Surrogate-model predictions

formula, symmetry, case, functional, result
diamond cubic Si, -, Ga on Si's site next to Se on Si's site, ML-predicted HSE06, binding energy (Fermi level at the valence band's top) 1.41 eV
α-Al2O3, -, lithium on the aluminum site beside carbon substituting for aluminum, ML-estimated HSE06, fixed-charge binding energy (q = +2) 1.34 eV
monoclinic ZrO2, -, C on O's site next to interstitial Cl, ML-HSE06, binding energy (positive if they attract) (Fermi level at the host's own trapped hole's level) -1.86 eV
diamond (C), -, sulfur at a carbon site next to a nickel atom at an interstitial site, ML-estimated HSE06, binding energy (positive if they attract) (between neutral defects) 2.37 eV
wurtzite AlN, -, complex of Cl at a site normally held by N and the Be_Al substitutional defect at nearest-neighbour separation, ML-predicted HSE06, binding energy (positive if they attract) (Fermi level at the valence band's top) 1.25 eV
"Hf0.5Zr0.5O2 in hafnia's polar orthorhombic form, with Hf and Zr in alternate (001) planes", -, single B atom replacing Hf and Ti substituting for Hf side by side, ML-estimated HSE06, binding energy evaluated at the host's own trapped hole's level 0.3 eV
bulk hexagonal BN, -, interstitial Cl next to interstitial Mn, ML-HSE06, energy released by the reaction Cl_i(0) + Mn_i(+1) → Cl_i–Mn_i(+1) 2.12 eV
HfO2, Pca21, Ti substituting for Hf paired with an extra Co atom between lattice sites at nearest-neighbour distance, ML-estimated HSE06, stabilization energy of the pair in Ti_Hf(0) + Co_i(+3) → Ti_Hf–Co_i(+3) 0.58 eV
ZB GaAs, -, complex of the vanadium interstitial and a vacancy on the gallium sublattice, ML-estimated hybrid DFT (HSE06), E_bind (energy released on pairing) for V_Ga²⁻ + vanadiumᵢ⁺ → (V_Ga-vanadiumᵢ)⁻ 2.33 eV
rutile SnO2, -, Nb occupying one Sn site paired with the Na-on-Sn substitution at nearest-neighbour distance, ML-predicted HSE06, association energy for Na_Sn(-2) + Nb_Sn(+1) → Na_Sn–Nb_Sn(-1) 1.62 eV
β-Ga2O3, -, single Ga interstitial in the first coordination shell of interstitial Co, surrogate HSE06, energy gain upon Co_i(+1) + Ga_i(+1) → Co_i–Ga_i(+2) -0.07 eV
4H-SiC, P63mc, S at a site normally held by C adjacent to Cl on the C sublattice, ML-HSE06, binding energy of the complex formed via Cl_C(+1) + S_C(+2) → Cl_C–S_C(+3) -0.5 eV
cuprite Cu2O, -, "complex of iron replacing a copper atom and an extra, interstitial hydrogen atom", surrogate HSE06, "energy lowering upon pairing, Fe_Cu(0) + H_i(0) → Fe_Cu–H_i(0) 0.84 eV"
germanium, -, extra F atom between lattice sites with an extra K atom between lattice sites as its nearest neighbour, ML-estimated HSE06, binding energy for all-neutral constituents 1.33 eV
hexagonal La2O3, -, Sn on La's site next to interstitial C, ML-estimated HSE06, neutral-state association energy 1.92 eV
zinc-blende ZnTe, -, 1NN complex of the Zn monovacancy with an extra C atom between lattice sites, surrogate HSE06, complex binding energy for total charge +1 1.98 eV
sinoite (Si2N2O), -, 1NN complex of one As atom in place of a host Si atom with Zr at a site normally held by Si, ML-HSE06, complex binding energy for total charge +1 0.28 eV
α-quartz SiO2, -, complex of substitutional Al on the Si sublattice and a vacant Si site, ML-predicted HSE06, binding energy evaluated at the valence band's top 2.44 eV
C-type Y2O3, -, Ga replacing an Y atom paired with P at an O site, ML-predicted HSE06, neutral complex dissociation energy 1.46 eV
β-Si3N4, -, single H interstitial next to Ba occupying one Si site, estimated HSE06, defect-pair binding energy for Ba_Si(-2) + H_i(+1) → Ba_Si–H_i(-1) 2.74 eV
zircon-type ZrSiO4, -, Cd_Si substitutional defect and Cd at a site normally held by Si side by side, estimated HSE06, fixed-charge binding energy (q = +1) 0.76 eV
2H-MoS2, -, Y_Mo substitutional defect as a nearest neighbour of substitutional Ni on the Mo site, ML-HSE06, binding energy associated with Ni_Mo(0) + Y_Mo(-1) + h⁺ → Ni_Mo–Y_Mo(0) 0.48 eV
"hafnon, HfSiO4", -, complex of Mg replacing a Hf atom and substitutional Mg on the Hf sublattice, estimated HSE06, energy gain upon Mg_Hf(-2) + Mg_Hf(-2) → Mg_Hf–Mg_Hf(-4) -1.26 eV
zinc-blende GaSb, -, single Ca atom replacing Ga immediately neighbouring substitutional Si on the Sb site, ML-HSE06, binding energy (positive if they attract) (Fermi level at mid-gap) -0.18 eV